# Machine-learning estimates for known or invented materials

We ran ML-r2SCAN on TiNi2P2 in P-3m1 and found that its wavelength (dip in reflectance) is 574 nm. When ScZr2Zn3 in P4/mmm is calculated with ML-r2SCAN, the wavelength (dip in reflectance) is 425 nm.